Surrogate-model predictions

When a defect pair of niobium substituting for hafnium and zirconium substituting for hafnium (Nb$_\text{Hf}$–Zr$_\text{Hf}$) in m-HfO$_2$ is calculated with estimated HSE06 (remark: shallow levels aren't counted), the (+/0) charge transition level above the VBM is 3.75 eV.